crystal	space group	functional	heat of formation [eV/atom]
Ag2Ge2Te5	C2/m	ML-r2SCAN+rVV10	0.00
Sr3TaO5	Immm	ML-r2SCAN	-3.02